Surrogate-model predictions

cubic SrO(100)/orthorhombic P2O5(100) interface | ML-predicted r2SCAN+rVV10 | ideal work of separation 0.35 J/m2
orthorhombic Ag3Sn(001)/orthorhombic BaZnOS(010) interface | ML-predicted r2SCAN+rVV10 (remark: this method failed a lab check: work of separation) | ideal work of separation 0.66 J/m2